Estimated by a model fitted to DFT

R-3m As(0001) on Pnnm CuSe2(101) by ML-estimated r2SCAN+rVV10 => W_sep 0.36 J m⁻²
Hf(0001) on LaInO3(001) (orthorhombic perovskite structure) by ML-estimated r2SCAN+rVV10 (remark: this method failed a lab check: a work of adhesion's change between two substrates) => W_sep 3.93 J m⁻²